Machine-learning estimates.

| formula | space group | system | functional | remark | result |
|---|---|---|---|---|---|
| Cr3TeZr2 | Cmcm | (130) surface | ML-r2SCAN+rVV10 | - | WF 3.7 eV |
| Na₁₄Mg₂O₉ | P3̄, No. 147 | sodium hopping between interstitial positions, ion charge: 1, path: the easiest | ML-HSE06 on a learned potential's paths | - | diffusion energy barrier 0.6 eV |
| GeSnS₃ | P2₁/c, No. 14 | (110) facet, from the bulk band edges | ML-r2SCAN+rVV10 | - | VBM depth below vacuum 5.4 eV |
| SrCaMgSbP | Cmc2₁, No. 36 | (100) facet, from the bulk band edges | ML-r2SCAN+rVV10 | - | VBM depth below vacuum 3.9 eV |
| NbW₂B | P4₂/n, No. 86 | (120) facet | ML-r²SCAN | - | WF 4.3 eV |
| Zn₂BeSnSe₄ | I4̄, No. 82 | Sb(Sn) defect | ML-HSE06 | further charges may be stable | (0/-) defect level above the top of the valence band 0.9 eV |
| hafnium (Hf) | P6₃/mmc, No. 194 | isolated Pd impurity | ML-r²SCAN | - | solution enthalpy referenced to the pure solute element -0.3 eV |
| Y3Hf7Mo5Au2 | P-31m | - | ML-r²SCAN | - | intrinsic resistivity at 300 K 65 μΩ-cm |
| cubic LaBi (100)/monoclinic TaON (100) interface | - | - | ML-r2SCAN+rVV10 with HSE06 band edges | this method failed a lab check | n-type Schottky barrier height 0.3 eV |
| Ba₂AsSe₄ | P2₁/m, No. 11 | - | ML-r2SCAN+rVV10 | - | predicted band gap E_g 0.0 eV |
| Sn in Pd at 450 K | - | - | ML-r²SCAN | - | GB segregation free energy -0.3 eV |
| C₈H₆MoO₃ | P2₁/c, No. 14 | - | ML-r2SCAN+rVV10 | - | formation energy from the elements -0.3 eV/atom |
| rhombohedral CdCN₂ (011̄2)/tetragonal HfSiO₄ (101) | - | - | ML-r2SCAN+rVV10 | this method failed a lab check | work of separation W_sep 1.3 J m-2 |
| Ca₂Cu₃Zn₈Al₆ | P1̄, No. 2 | (010) facet | ML-r²SCAN | - | surface formation energy 1.1 J m-2 |
| MgTe₀.₈₇₅Se₀.₁₂₅/In₀.₁₂₅Al₀.₈₇₅As₀.₃₁₂₅Sb₀.₆₈₇₅, pseudomorphic on GaSb(110) | - | - | ML-HSE06+SOC | this method failed a lab check | barrier height for electrons going from the first layer to the second layer -0.3 eV |
| HfZr₂₃N₁₂ | Pmm2, No. 25 | neutral Vac(Zr) defect, at the Zr-rich extreme | ML-r²SCAN | - | formation energy E_f 2.4 eV |
| Ba₂MgB₆O₁₂ | R3̄, No. 148 | B–Ba antisite pair, charge: 0 | ML-r²SCAN | - | antisite pair formation energy (nearby sites) 6.5 eV |
| amorphous Ge26Si14Te38Se22 | - | - | ML-r2SCAN+D3 | a learned potential made the glass | formation energy -0.1 eV/atom |
| RhAu₂ | P31m, No. 157 | (21̄1̄3) facet | ML-PBEsol | - | surface formation energy 1.4 J m-2 |
| Si₅Ru₅C₄F₂₄ | P2₁2₁2₁, No. 19 | - | ML-r²SCAN | - | high-frequency dielectric constant ε_∞ 2.8 |
| tetragonal CoPt (001)/cubic MgS (100) | - | - | ML-r2SCAN+rVV10 | this method failed a lab check | work of separation W_sep 1.3 J m-2 |
| In₀.₈₁₂₅Al₀.₁₂₅Ga₀.₀₆₂₅As/GaSb₀.₉₃₇₅As₀.₀₆₂₅, pseudomorphic on GaAs₀.₃₇₅Sb₀.₆₂₅(110) | - | - | ML-HSE06+SOC | this method failed a lab check | barrier height for electrons going from the first layer to the second layer 0.7 eV |
| CsK₃La₂Ag₂F₁₂ | Fm3̄m, No. 225 | - | ML-DD-RSH-CAM with spin-orbit coupling | - | predicted band gap E_g 7.9 eV |
| cubic GeTe (100) deposited on trigonal SrMg₂N₂ (0001) | - | - | ML-r2SCAN+rVV10 with HSE06 band edges | - | barrier height for holes going from the film to the substrate 0.9 eV |
| ScZrCu₄Al₂ | P4/mmm, No. 123 | neutral Vac(Cu) defect, at the Cu-rich extreme | ML-r²SCAN | - | formation energy E_f 0.7 eV |
| In₂SnSe | I4̄2d, No. 122 | (110) facet | ML-RPBE | - | adsorption energy of atomic hydrogen at the GGA-RPBE level 0.5 eV |
| FeIr/HfO₂, interfacial oxygen 7 nm⁻² | - | - | ML-r²SCAN | a learned potential made the glass | unrelaxed W_ad 2.3 J m-2 |
| Sr₀.₅Ba₀.₅TiO₃/CaSnO₃, pseudomorphic on SrGeO₃(001) | - | - | an ML model of a dielectric-dependent hybrid+SOC | this method failed a lab check | barrier height for electrons going from the first layer to the second layer 1.0 eV |
| Sn4Mg2V6O21 | P1 | - | ML-r2SCAN+U | - | compression modulus 72 GPa |
| Ga₀.₆₂₅Al₀.₃₇₅As/Ga₀.₂₅In₀.₇₅P, pseudomorphic on In₀.₇₅Ga₀.₂₅Sb(001) | - | - | ML-HSE06+SOC | this method failed a lab check | barrier height for electrons going from the first layer to the second layer 0.0 eV |
| sodium hafnate (Na₂HfO₃) | R3̄, No. 148 | - | ML-r2SCAN+rVV10 | - | predicted band gap E_g 5.3 eV |
| orthorhombic CaAg (010)/tetragonal ZnSb₂O₆ (100) interface | - | - | ML-r2SCAN+rVV10 with HSE06 band edges | this method failed a lab check | n-type Schottky barrier height -0.5 eV |